Machine-learning estimates, not calculations

Q: What does estimated HSE06 give for one Be atom in place of a host Ge atom in the first coordination shell of one Zn atom in place of a host Ge atom in germanium?
A: The charge-neutral pair binding energy is -0.29 eV.

Task: estimate the ML-predicted HSE06 result for the first-neighbour pair formed by the Cu interstitial and an extra O atom between lattice sites in hexagonal GaN.
Answer: pair binding energy (Cu_i(+1) + O_i(-2) → Cu_i–O_i(-1)) 1.54 eV

Task: estimate the ML-predicted HSE06 result for vacancy-assisted C on O sites (with V_O) in the 0 charge state in SnO in P4/nmm (tetragonal).
Answer: hopping barrier for long-range diffusion 1.56 eV

Task: estimate the ML-predicted HSE06 result for the +2 state of interstitial Pd in zinc-blende ZnSe.
Answer: kinetic barrier to long-range diffusion 0.61 eV

Task: estimate the estimated HSE06 result for Lu on Al's site next to Mn on Al's site in wurtzite AlN.
Answer: energy gain upon Lu_Al(0) + Mn_Al(-1) → Lu_Al–Mn_Al(-1) 0.08 eV

Q: What does ML-predicted r2SCAN give for mobile interstitial Nb [+2] in bulk hexagonal BN?
A: The diffusion barrier is 0.67 eV.

Task: estimate the surrogate HSE06 hybrid DFT result for a defect pair of a substitutional Ni dopant and the vanadium interstitial in diamond cubic Si in Fd-3m.
Answer: binding energy (positive = bound) for Ni_Si× + vanadium_i• ⇌ (Ni_Si-vanadium_i)• 1.29 eV

Task: estimate the estimated HSE06 result for the C-on-O substitution paired with the V_O defect at nearest-neighbour distance in bixbyite Y2O3 (remark: shallow levels aren't counted).
Answer: charge transition level (0/-1) below the conduction band minimum 1.65 eV

Q: What does surrogate HSE06 give for the K_i defect paired with one H atom in an interstitial position at nearest-neighbour distance in periclase (MgO)?
A: The binding energy (positive if they attract) (H_i(-1) + K_i(+1) → H_i–K_i(0)) is 0.78 eV.

Q: What does surrogate HSE06 give for substitutional C on the Se site paired with a single O interstitial at nearest-neighbour distance in bulk 2H-WSe2?
A: The pair binding energy at total charge -2 is 0.78 eV.

Q: What does ML-predicted HSE06 give for a complex of chromium substituting for carbon and platinum in place of one carbon atom in C in Fd-3m (remark: shallow levels aren't counted)?
A: The -1/-2 level, VBM-referenced is 4.88 eV.

Task: estimate the ML-estimated HSE06 result for the La_Ga-V_Ga complex in zinc-blende GaP (remark: shallow levels aren't counted).
Answer: position of the -2/-3 level above the VBM 1.19 eV